Approximate values from a learned model for materials that may not exist (not first-principles results):

| crystal | space group | system | functional | remark | result |
|---|---|---|---|---|---|
| amorphous Fe46P29Ti14B11 | - | - | ML-r²SCAN | a learned potential made the glass; the modulus is about 15% above a fully relaxed glass's | Young's modulus E 160 GPa |
| monoclinic AlSI(100) surface | P21/m | - | ML-r2SCAN+D4 | - | γ_surf 0.1 J m-2 |
| non-crystalline La–Si–O–N (28.4 at.% La, 12.8 at.% Si, 40 at.% O and 18.8 at.% N) | - | - | ML-r²SCAN | a learned potential made the glass | estimated bandgap with tail states 2.9 eV |
| CuCSO3F3 bilayer | - | - | ML-r2SCAN+rVV10 | this method failed a lab check | work of separation 0.15 J m-2 |
| trigonal Y2GeCl2 | P-3m1 | temperature: 300 K | ML-r2SCAN+rVV10 | - | κ_lat without phonon-isotope scattering 6 W/(m·K) |
| non-crystalline AlGeTeSe (atomic ratio Al:Ge:Te:Se = 19:7:16:58) | - | - | ML-r2SCAN with HSE06's shift | a learned potential made the glass; this method failed a lab check | estimated band gap energy by the Tauc method 1.2 eV |
| amorphous P54B26Al20 oxynitride with 50% N | - | - | ML-r2SCAN+rVV10 | a learned potential made the glass | Young's modulus E 126 GPa |
| trigonal Na4Li4Ge3Pb2Br18 | P-3m1 | - | ML-r2SCAN+rVV10 | - | conduction-band effective mass 0.5 m₀ |
| amorphous Al51Si49 oxynitride with 13% N | - | - | ML-r²SCAN | a learned potential made the glass | static relative permittivity εr 6.6 |
| CaBe2(PO4)2 | P21/c | - | ML-HSE | - | estimated electronic band gap 7.9 eV |
| non-crystalline GeSiTe (atomic ratio Ge:Si:Te = 14:7:79) | - | - | ML-r2SCAN+D3 | a learned potential made the glass | per-atom formation energy 0.1 eV/atom |
| tetragonal MgSc3Sb3Te | I41/acd | - | ML-HSE | - | estimated electronic band gap 0.0 eV |
| orthorhombic Th3GeSi(150) surface | Cmmm | - | ML-r²SCAN | - | E_vac − EF 3.3 eV |
| cubic HfTb3O | Pm-3m | - | ML-r²SCAN | - | compression modulus 79 GPa |
| rhombohedral Sr2Mn3Ge3Au13 | R3 | - | ML-r²SCAN | - | G-modulus 21 GPa |
| Ba2Ge4Te6W9Se22 | P-6m2 | - | ML-r2SCAN and r2SCAN+rVV10 | - | total (electronic + ionic) dielectric constant 14 |
| trigonal Ir21Ni3ZnAlBa2 | P31m | - | ML-r²SCAN | - | Drude plasma frequency 2.9 eV |
| B1 magnesium oxide | - | Mg vacancy migration, ion charge: 2, path: the easiest | ML-r2SCAN on a learned potential's paths | - | activation barrier for hopping 2.1 eV |
| Li3YAs2 | P-3m1 | (20-21) surface, from the bulk band edges | ML-r²SCAN | - | IP 3.4 eV |
| tetragonal BiInYLi2 | P4/nmm | - | ML-r²SCAN | - | ħω_p (r²SCAN) 4.0 eV |
| Sc2Mn3Rh | Cmcm | - | ML-r²SCAN | - | G-modulus 57 GPa |
| tetragonal ZnF2 (zinc fluoride) | P42/mnm | F vacancy migration, ion charge: -1, path: the easiest | ML-r2SCAN on a learned potential's paths | - | activation barrier for hopping 0.5 eV |
| amorphous Y54Sb32Al14 oxynitride with 12% N | - | - | ML-r²SCAN | a learned potential made the glass | estimated bandgap with tail states 2.9 eV |
| orthorhombic Co5Sr6SClO12 | Pbcm | - | ML-r2SCAN+U+rVV10 | without LO-TO splitting | highest optical phonon frequency at Γ 748 1/cm |